These calculated values have been blurred a little, so none is exact

Hf0.5Zr0.5O2 in hafnia's polar orthorhombic form, with Hf and Zr in alternate (001) planes, nearest-neighbor pair of aluminum at a zirconium site and an Al_Hf substitution
functional: approximate HSE06
remark: the host may rearrange around Al_Hf–Al_Zr(0)
transition level above valence band (0/-2): 1.74 eV

o-HfO2 [Pca21], C at a site normally held by O with the Ta-on-Hf substitution as its nearest neighbour
functional: approximate HSE06
remark: C_O–Ta_Hf(+7) may not be converged; the host may rearrange around C_O–Ta_Hf(+5)
+7/+5 level, VBM-referenced: 1.48 eV

zinc-blende GaAs, Sn on the Ga site paired with interstitial H
functional: approximate HSE06
+2/0 level relative to the VBM: 0.29 eV

α-quartz SiO2 [P3221], Hf occupying one Si site as a nearest neighbour of C occupying one Si site
functional: approximate HSE06
remark: C_Si–Hf_Si(-2) can rearrange into a lower defect; C_Si–Hf_Si(-2) has rearranged away from the named sites; the host may rearrange around C_Si–Hf_Si(-2); C_Si–Hf_Si can rearrange into a lower defect
transition level for 0/-2 relative to the VBM: 7.59 eV

β-Ga2O3, C at a site normally held by O in the first coordination shell of Si at a site normally held by Ga
functional: approximate HSE06
transition level for +1/0 relative to the VBM: 2.57 eV

α-Al2O3, vacant O site beside an O vacancy
functional: approximate HSE06
-1/-2 charge-state transition energy above the VBM: 7.92 eV

4H-SiC, B on Si's site next to Mg on Si's site
functional: approximate HSE06
remark: B_Si–Mg_Si can rearrange into a lower defect
-1/-2 ionization level above the VBM: 0.94 eV

germanium, complex of substitutional In on the Ge site and In at a site normally held by Ge at nearest-neighbour separation
functional: approximate HSE06
location of ε(-1/-2) above the valence band edge: 0.76 eV